Estimates for ideal, clean interfaces

- Im-3m Na(110) on I4/mcm Ta5Si3(211): ML-estimated r2SCAN+rVV10 work of separation 1.3 J/m²
- pentatungsten trisilicide (101)/Zn$_{2}$PN$_{3}$ (100) junction: ML-estimated r2SCAN+rVV10 (remark: this method failed a lab check: work of separation) work of separation 2.2 J/m²
- magnesium silicide (110)/RbLaO$_{2}$ (10-14) junction: ML-estimated r2SCAN+rVV10 work of separation 0.8 J/m²
- ThNi$_{2}$ (10-10)/strontium (10-11) junction: ML-estimated r2SCAN+rVV10 work of separation 2.5 J/m²
- Co$_{2}$MnGa (110)/magnesium (0001) junction: ML-estimated r2SCAN+rVV10 work of separation 2.5 J/m²
- iridium oxide (110)/niobium phosphide (101) junction: ML-estimated r2SCAN+rVV10 work of separation 3.2 J/m²
- Hf$_{3}$Ge$_{2}$ (100)/PdCoO$_{2}$ (0001) junction: ML-estimated r2SCAN+rVV10 work of separation 5.2 J/m²
- interface between cobalt (0001) and brookite-type titanium dioxide (001): ML-estimated r2SCAN+rVV10 (remark: this method failed a lab check: a work of adhesion's change between two substrates) work of separation 1.6 J/m²
- Pnma Co2Si(001) on Fm-3m Au(111): ML-estimated r2SCAN+rVV10 work of separation 2.9 J/m²
- indium (001)/silver gallium telluride (101) junction: ML-estimated r2SCAN+rVV10 (remark: this method failed a lab check: work of separation) work of separation 0.7 J/m²
- interface between chromium (110) and tin monoxide (001): ML-estimated r2SCAN+rVV10 (remark: this method failed a lab check: a work of adhesion's change between two substrates) work of separation 1.6 J/m²
- BaPd (010)/rhodium (110) junction: ML-estimated r2SCAN+rVV10 work of separation 2.1 J/m²